This document contains no calculations or measurements, only machine-learned estimates of what each named method would give. Some random noise has been added.

As for YTaO4(-111) covered first with an amount of F equivalent to 0.94 ML and then with Cd(0001) (remark: this method failed a lab check: a work of adhesion's change between two substrates), the relaxed separation energy per unit area with ML-predicted r²SCAN+rVV10 comes out at 1.2 J/m^2.
For a system consisting of a pair made of a Cd substitutional on Si and a Mg substitutional on Si in zincblende Si$_{0.5}$Ge$_{0.5}$ (an ordered alloy), the ML-predicted HSE06 complex binding energy for neutral pair from neutral constituents (positive = bound) is about 0.47 eV.
If ML-predicted r²SCAN+rVV10 is used for AgMg(110) in contact with ZnTiO3(0001) across an interface containing an amount of S equivalent to 2/3 ML (remark: this method failed a lab check: a work of adhesion's change between two substrates), the resulting relaxed film-substrate work of separation is about 1.5 J/m^2.
Q: What is the ML-predicted HSE06 binding energy of the complex (neutral pair from neutral constituents, positive = bound) for a pair made of a Hf dopant on a Ge site and an Au dopant on a Ge site (Hf_Ge–Au_Ge) in zinc-blende SiGe (F-43m, ordered alloy structure)? A: about 0.59 eV.
Evaluating the pairing energy (positive = bound) for neutral defects for Cu on Ge's site next to Mn on Ge's site in zinc-blende SiGe (F-43m, an ordered alloy) with ML-predicted HSE06 gives 0.3 eV.
What does ML-predicted HSE06 give for the binding energy (positive if they attract) (between neutral defects) of Fe on Al's site next to interstitial F in theta-Al2O3 (C2/m)? 1.15 eV.
ML-predicted r2SCAN dopant segregation energy (positive if the dopant prefers the semiconductor interior to every interface site) for interstitial Al where TiCr2 meets Si(111) (remark: an idealized interface): -1.99 eV.
For the binding energy (positive if they attract) (between neutral defects) for a pair made of a substitutional Mg atom and a Mn interstitial defect in Ge, the ML-predicted HSE06 value is 1.61 eV.
Next is PtSi on SiGe(110) with a single Mn interstitial at the interface (remark: an idealized interface), where ML-predicted r2SCAN puts the interfacial segregation energy at -1.8 eV.
For the interfacial work of separation of an overlayer of Ag(001) on Ti-terminated Ti5Si3(0001) with 5.2e14 atoms/cm² of Cl at the buried interface (remark: not checked against measurements), ML-predicted r2SCAN yields 0.1 J/m^2.
Note that the ML-predicted HSE06 binding energy (neutral pair from neutral constituents, positive = bound) for the complex formed by a substitutional tellurium impurity at the oxygen site and an oxygen self-interstitial in A-La2O3 is -0.31 eV.
At the ML-predicted r²SCAN+rVV10 level, the relaxed separation work for Mg(0001) bonded to V-terminated V3Si(001) with Cl at a dose of 7.3e14 cm^-2 in between (remark: this method has passed no lab check, and failed one on pairs that react) is about 0.67 J/m^2.
The short answer is that the ML-predicted r²SCAN+rVV10 film-substrate work of separation (including relaxation, with the impurity remaining on the surface where it is more stable) for the Pd(001)/Y2SiO5(-111) boundary decorated with Cr at an areal density of 6.6 nm^-2 (remark: this method failed a lab check: a work of adhesion's change between two substrates) is 1.8 J/m^2.
This section concerns the antimony–chromium complex (Sb_Zn–Cr_i) in B4 OZn, whose pair binding energy (neutral defects, energy cost of separating the pair) in ML-predicted HSE06 is 1.54 eV.
Entry for interstitial Ag next to interstitial Ni in anatase TiO2 (I41/amd): ML-predicted HSE06 Eb (positive means attraction) for neutral defects = 0.0 eV.
ML-predicted HSE06 predicts the complex binding energy (positive means attraction) for neutral defects for a Zr–Ta defect pair (Zr(B)–Ta(B)) in cubic BAs to be 1.5 eV.
Applied to a nearest-neighbor S_i–Cu_i pair in zinc-blende Si0.5Ge0.5 (long-range-ordered alloy), ML-predicted HSE06 gives the binding energy Eb for neutral defects (energy released on pairing) as 1.2 eV.
